Surrogate-model predictions

Ti(0001) on KCl(110)
functional: estimated r²SCAN+rVV10
remark: this method failed a lab check: work of separation
work of separation: 0.61 J/m²

CoGa3(100) on Co2Al9(001)
functional: estimated r²SCAN+rVV10
work of separation: 3.17 J/m²

NbGe2(10-11) on ThNi2(10-11)
functional: estimated r²SCAN+rVV10
work of separation: 2.96 J/m²

Hf3Te2(001) on NbSb2(10-1)
functional: estimated r²SCAN+rVV10
work of separation: 0.41 J/m²

V3Sb(110) on Ti(0001)
functional: estimated r²SCAN+rVV10
work of separation: 4.91 J/m²

Pm-3m SmRh(110) on Pnma SrCO3(101)
functional: estimated r²SCAN+rVV10
remark: this method failed a lab check: work of separation
work of separation: 1.09 J/m²

RhSi(100) on HgCdTe2(100) [zincblende (110)]
functional: estimated r²SCAN+rVV10
remark: this method failed a lab check: work of separation
work of separation: 0.91 J/m²

MnBi(10-10) on cubic ZnS(110)
functional: estimated r²SCAN+rVV10
remark: this method failed a lab check: work of separation
work of separation: 0.34 J/m²

Pnma PrScO3(100) on P31c Si3N4(10-10)
functional: estimated r²SCAN+rVV10
work of separation: 3.13 J/m²

VN(100) on Co2FeAl(111)
functional: estimated r²SCAN+rVV10
work of separation: 3.48 J/m²

ThGe(100) on LiGa(100)
functional: estimated r²SCAN+rVV10
work of separation: 1.68 J/m²

HfN(100) on Na(100)
functional: estimated r²SCAN+rVV10
work of separation: 0.58 J/m²

Ba(110) on MgB2(10−11) (aluminium diboride structure)
functional: estimated r²SCAN+rVV10
remark: this method has passed no lab check, and failed one on pairs that react
work of separation: 1.57 J/m²

V2AlC(0001) on Co2MnGe(110)
functional: estimated r²SCAN+rVV10
work of separation: 5.15 J/m²

Zr3O(0001) on LaGa2(0001)
functional: estimated r²SCAN+rVV10
work of separation: 3.38 J/m²

TaC(100) on YOF(0001)
functional: estimated r²SCAN+rVV10
remark: this method failed a lab check: work of separation
work of separation: 0.81 J/m²

NbAs(001) on ScSe(100)
functional: estimated r²SCAN+rVV10
work of separation: 2.27 J/m²

Ta4AlC3(0001) on ZrMo2(110)
functional: estimated r²SCAN+rVV10
work of separation: 4.5 J/m²

LaInO3(100) on Ba3V2O8(01-12)
functional: estimated r²SCAN+rVV10
work of separation: 1.19 J/m²

Fd-3m LuIr2(100) on Pnma NaMgF3(010)
functional: estimated r²SCAN+rVV10
remark: this method failed a lab check: work of separation
work of separation: 1.41 J/m²

Cu(111) on SrSn2As2(0001)
functional: estimated r²SCAN+rVV10
work of separation: 1.31 J/m²

monoclinic ZrO2(110) on FeSi(100)
functional: estimated r²SCAN+rVV10
work of separation: 1.56 J/m²

Na(110) on MoO3(100) (molybdite structure)
functional: estimated r²SCAN+rVV10
remark: this method failed a lab check: a work of adhesion's change between two substrates
work of separation: 2.26 J/m²

CuAl2(110) on Li2CeP2(0001)
functional: estimated r²SCAN+rVV10
remark: this method failed a lab check: work of separation
work of separation: 1.06 J/m²

TaN(10-10) [P-6m2] on InAs(110)
functional: estimated r²SCAN+rVV10
remark: this method failed a lab check: work of separation
work of separation: 0.63 J/m²

Nb3Si(100) on K(110)
functional: estimated r²SCAN+rVV10
work of separation: 0.91 J/m²

YB4(100) on V(100)
functional: estimated r²SCAN+rVV10
work of separation: 3.2 J/m²

Ti2InN(0001) on Zn2V2O7(110)
functional: estimated r²SCAN+rVV10
remark: this method failed a lab check: work of separation
work of separation: 4.49 J/m²

Co(0001) on B-ended VB2(0001) (aluminium diboride structure)
functional: estimated r²SCAN+rVV10
remark: this method has passed no lab check, and failed one on pairs that react
work of separation: 4.88 J/m²

NbAs(001) on NbPd3(101)
functional: estimated r²SCAN+rVV10
work of separation: 4.76 J/m²

MoN(10-10) on Zr3Te(110)
functional: estimated r²SCAN+rVV10
work of separation: 4.55 J/m²

KLaO2(10-14) on YCuS2(101)
functional: estimated r²SCAN+rVV10
work of separation: 0.86 J/m²